crystal	symmetry	case	theory	remark	result
cubic ScAs(100)/tetragonal ZnSiAs2(100) contact	-	-	ML-r2SCAN+rVV10 with HSE06 band edges	this method failed a lab check	electron injection barrier 1.17 eV
C8H24Br4N2Pb	Cmc21	(510) face, from the bulk band edges	ML-HSE	-	E_vac − E_VBM 5.79 eV
Ca4Sc2AlGaSe10	P-1	-	ML-HSE06, on the structure from r2SCANh	-	electronic contribution to the relative permittivity at the HSE06 level 6.02
AlGaAs (6.25% Al)/InAlP (12.5% In), (110) orientation, at the in-plane lattice constant of GaP	-	-	ML-HSE06 with spin–orbit coupling	this method failed a lab check	barrier height for holes going from Al0.0625Ga0.9375As to In0.125Al0.875P 1.15 eV
Mg4Hg11ZnS16	I-42m	-	ML-HSEsol	-	predicted bandgap 1.40 eV
Au in Cu at 650 K	-	-	ML-r²SCAN	-	free energy of grain boundary segregation -0.33 eV
LiIr2Sn3	P-3m1	-	ML-r²SCAN	-	bulk resistivity at room temperature 28.2 uOhm cm
GaAsP (43.75% P)/AlGaAs (75% Al), (001) orientation, at the in-plane lattice constant of GaAs	-	-	ML-HSE06 with spin–orbit coupling	this method failed a lab check	barrier height for electrons going from GaAs0.5625P0.4375 to Al0.75Ga0.25As -0.03 eV
amorphous 30.7In2O3–31.4HfO2–19.6SnO2–18.3ZnO (mol%)	-	-	ML-r2SCAN+rVV10	a learned potential made the glass	ΔEf -2.26 eV atom⁻¹
CaEu4Si2C3O17	P21	-	ML-r²SCAN	without LO-TO splitting	highest Γ-point phonon frequency 1581 cm-1
FeSe5	Cmcm	(010) surface	ML-r2SCAN+rVV10	-	surface energy σ 0.16 J m⁻²
K2Ge2O3	I213	-	ML-r²SCAN	-	E_f -1.60 eV atom⁻¹
Mn3Pt on amorphous HfO2	-	-	ML-r²SCAN	a learned potential made the glass; this method failed a lab check	effective work function 4.29 eV
AlPSb (81.25% Sb)/GaPSb (75% Sb), (110) orientation, at the in-plane lattice constant of InP	-	-	ML-HSE06 with spin–orbit coupling	this method failed a lab check	barrier height for electrons going from AlP0.1875Sb0.8125 to GaP0.25Sb0.75 0.06 eV
LiPb3GeS4F3	P63	-	ML-HSE	-	E_f -1.38 eV atom⁻¹
film of L21 Co2MnAl(110) on orthorhombic PbZrO3(100)	-	-	ML-r2SCAN+rVV10	this method failed a lab check	work of interfacial separation 1.14 J m⁻²
Ti3InIrRu2Se11	P21	-	ML-r²SCAN	-	compression modulus 66 GPa
amorphous Al58Si34Sr8 oxide	-	-	ML-r2SCAN+rVV10	a learned potential made the glass	Young's modulus 99 GPa
Sr2MgGe2O7	P-421m	for T = 300 K	ML-r²SCAN	-	isotopically pure lattice thermal conductivity 1.65 W/(m·K)
benitoite-type BaTiSi3O9(0001)/hexagonal MoSe2(0001)	-	-	ML-r2SCAN+rVV10 with HSE06 band edges	-	barrier height for holes going from BaTiSi3O9 to MoSe2 -2.59 eV
Zn/CdTe(001)	-	-	ML-r²SCAN	-	interfacial energy γ 0.46 J m⁻²
TlAlSb2	P-4m2	Sb vacancy (VSb)	ML-HSE	further charges may be stable	donor level (1+/0) above Ev 0.33 eV
YN	R-3	(10-10) face	ML-r²SCAN	-	surface energy σ 1.66 J m⁻²
Y3Mg3Cu2Au	P-62m	-	ML-r²SCAN	-	predicted bandgap 0.00 eV